Within ML-r²SCAN, tetragonal Bi₅TiHfPr₆Sb₅ (space group #99) is found to have a formation energy from the elements of -0.98 eV atom⁻¹.

amorphous ZnO on SiGe was studied in ML-r²SCAN with hybrid band edges (remark: a learned potential made the glass; this method failed a lab check), where its conduction band offset (ZnO minus SiGe) equals -0.59 eV.

hexagonal BeCaGe (space group #187) was studied in ML-r²SCAN, where its predicted band-gap energy equals 0.00 eV.

Ba4ZrTi2SnO12 (space group P63mc) was studied in ML-HSE06, where its formation energy from the elements equals -3.02 eV atom⁻¹.

Within ML-HSE06, Y5BiS4 (space group I4/mmm) is found to have a predicted band-gap energy of 0.00 eV.

orthorhombic C₁₀H₁₄P₂O₄Se (space group #44) was studied in ML-r²SCAN+rVV10, where its effective hole mass equals 5.7 m_e.

A (111) slab of monoclinic Al₆Au₅O₁₂ (space group #10) was studied in ML-r²SCAN, where its surface formation energy equals 1.10 J/m².

Within ML-r²SCAN, KNaHfF6 (space group P-3) (remark: without LO-TO splitting) is found to have a maximum zone-center phonon frequency (no LO-TO splitting) of 556 cm⁻¹.

Within ML-HSE06, rhombohedral Rb₂SeHI (space group #160) is found to have a predicted band-gap energy of 4.17 eV.

The (111) surface of Ti3Cr3C (space group Fd-3m) was studied in an ML model of the study of adsorption in HSE06+D4 (starting from r²SCAN's structures), where its E_ads of CO (HSE06+D4) equals -3.88 eV.

Within ML-r²SCAN, the Nb_Co–Co_Nb double antisite in hexagonal CoNb₄S₈ (space group #194) (charge: 0) is found to have a site-exchange energy for two neighboring atoms of 2.06 eV.

orthorhombic RuMgGdSi₆ (space group #51) was studied in ML-r²SCAN, where its B0 equals 112 GPa.

Within an ML model of the study of adsorption in HSE06+D4 (starting from r²SCAN+rVV10's structures), the (02-23) surface of FePdPt (space group P-3m1) is found to have an adsorption energy ΔE_H calculated with HSE06+D4 of -0.66 eV.

A (114) slab of tetragonal Ga₂TiGe (space group #139) was studied in ML-r²SCAN, where its electron work function equals 4.24 eV.

monoclinic Zn₂Cd₂Te₃S (space group #5) was studied in ML-r²SCAN+rVV10, where its average lattice thermal conductivity κL at room temperature without isotope scattering (Boltzmann transport equation, r2SCAN) equals 4.7 W m⁻¹ K⁻¹.

Within ML-r²SCAN+rVV10, Al₀.₆₂B₀.₃₈O₀.₉₁₃N₀.₃₉₁ glass (remark: a learned potential made the glass) is found to have an energy of formation from the elements of -2.37 eV atom⁻¹.

The (103) surface of C24H20BNa (space group I-42m) was studied in ML-r²SCAN+rVV10, where its ionization energy equals 5.18 eV.

Within ML-r²SCAN, a film of Cu on Ga₂AsSb(110) is found to have an interfacial energy per unit area (γ_int) of 0.90 J/m².

Within ML-r²SCAN+U, Co8ScSn8O3(BO3)15 (space group R3) is found to have a shear modulus G of 67 GPa.

Within ML-r²SCAN with HSE06 band edges, a H interstitial in orthorhombic CrZnO₄ (space group #63) (remark: further charges may be stable) is found to have a (+1/0) defect level above the top of the valence band of 2.18 eV.

Within ML-r²SCAN with HSE06 band edges, Br incorporated on the Se sublattice in rhombohedral Ga₄CdAs₄Se (space group #160) (remark: further charges may be stable) is found to have a (0/-1) defect level above the top of the valence band of 1.31 eV.

amorphous Se oxynitride with 5% N was studied in ML-r²SCAN (remark: a learned potential made the glass), where its predicted energy gap including band tails equals 2.75 eV.

Pnma LaYO3(100) on F-43m GaSb(100) was studied in ML-r²SCAN+rVV10 with HSE06 band edges, where its valence band offset Ev(LaYO₃) − Ev(GaSb) equals -3.65 eV.

tetragonal Ti₂HfScSb₂ (space group #107) was studied in ML-r²SCAN, where its predicted band-gap energy equals 0.00 eV.